Estimated by a model fitted to DFT

Compound  Method  Work of interfacial separation [J/m²]
hexagonal SrPd5(10-10)/A15 Nb3Au(110)  ML-r2SCAN+rVV10  4.8